Machine-learning estimates (not calculations).

With ML-r²SCAN, we obtain for rhombohedral WTaNaRbO₆ (#166) an electron-phonon resistivity at 300 K of 23 μΩ-cm. Calculations on a (001)-oriented surface of monoclinic La₂Sb₅Sn₃ (#15) with ML-r²SCAN yield an adsorption energy of COOH calculated with the r²SCAN functional of -0.7 eV. Calculations on a-ZrO₂ with a crystalline Pt₃Tc metal gate, with 7 interfacial O atoms per nm² with ML-r²SCAN (remark: a learned potential made the glass; this method failed a lab check) yield an EWF of 5.9 eV. Calculations on an amorphous SiO₂–HfO₂ dielectric stack incorporating an interlayer of tantalum oxide with ML-r²SCAN (remark: a learned potential made the glass; this method failed a lab check; the HfO2 is largely crystalline) yield a gate threshold voltage shift of -0.22 V. Calculations on monoclinic GdSrLiS₃ (#12) with ML-r²SCAN yield an estimated band gap of 2.0 eV. Calculations on cubic Li(100) on a cubic PbSe(100) substrate with ML-r²SCAN+rVV10 (remark: this method failed a lab check) yield a work of interfacial separation of 1.2 J m-2. With ML-r²SCAN, we obtain for a (041)-oriented surface of orthorhombic Bi₈Rh₅ (#55) a work function of 4.2 eV. With ML-r²SCAN with hybrid band edges, we obtain for a-Nb₀.₅Sr₀.₅O₁.₂₇N₀.₃₂ deposited on GaN (remark: a learned potential made the glass; this method failed a lab check) a conduction band offset (barrier for electrons) of 1.3 eV. Calculations on tetragonal Al₂Pd₅La (#139) with ML-r²SCAN yield an orientation-averaged linear expansion coefficient α(300 K) of 12 ×10⁻⁶ K⁻¹. Calculations on a Sn(100)/WO₃(1̄01) (monoclinic tungsten trioxide structure) stack with ML-r²SCAN+rVV10 with HSE06 band edges yield an n-type Schottky barrier of 0.0 eV. Calculations on a-HfO₂ with a crystalline Mo₃VN₄ metal gate with ML-r²SCAN (remark: a learned potential made the glass; this method failed a lab check) yield an EWF of 4.0 eV. With ML-r²SCAN+rVV10 with HSE06 band edges, we obtain for a film of rhombohedral KDyS₂(0001) on cubic Ge(100) (remark: 4f levels left out) a band offset VBM(KDyS₂) − VBM(Ge) of -0.6 eV.